Machine-learning estimates, not calculations

- P-421c Pd4Se(001) on 4H SiC(11-20): ML-estimated r²SCAN+rVV10 (remark: this method failed a lab check: work of separation) interface separation energy 3.5 J/m2
- P4/mmm MnIr(112) on R-3c InF3(01-12): ML-estimated r²SCAN+rVV10 (remark: this method failed a lab check: work of separation) interface separation energy 1.39 J/m2
- BaHBr(001)/cubic SrZrO<sub>3</sub>(100) interface: ML-estimated r²SCAN+rVV10 interface separation energy 0.46 J/m2
- Y<sub>3</sub>Ge<sub>5</sub>(010)/CuBS<sub>2</sub>(101) interface: ML-estimated r²SCAN+rVV10 (remark: this method failed a lab check: work of separation) interface separation energy 1.45 J/m2
- Ge(111)/BaB<sub>2</sub>O<sub>4</sub>(11-20) interface: ML-estimated r²SCAN+rVV10 interface separation energy 0.91 J/m2
- Fm-3m Ir(100) on I-4 Zr3Te(110): ML-estimated r²SCAN+rVV10 interface separation energy 6.35 J/m2
- Tl(0001)–W5Si3-structured W<sub>5</sub>Si<sub>3</sub>(101) interface: ML-estimated r²SCAN+rVV10 (remark: this method has passed no lab check, and failed one on pairs that react) work of interfacial separation per unit area 1.7 J/m2
- Pm-3m Ca3PN(100) on F-43m ZnTe(110): ML-estimated r²SCAN+rVV10 interface separation energy 0.81 J/m2
- Pm-3m Fe4N(110) on P-3m1 Co2AlSi2(11-20): ML-estimated r²SCAN+rVV10 interface separation energy 3.45 J/m2
- CdZnTe<sub>2</sub>(100) [zincblende (110)]/InNbO<sub>4</sub>(110) interface: ML-estimated r²SCAN+rVV10 interface separation energy 0.63 J/m2
- HgCdO<sub>2</sub>(11-1)/cubic C(110) interface: ML-estimated r²SCAN+rVV10 interface separation energy 1.76 J/m2
- ZrTe(10-11)/Tb(0001) interface: ML-estimated r²SCAN+rVV10 interface separation energy 2.36 J/m2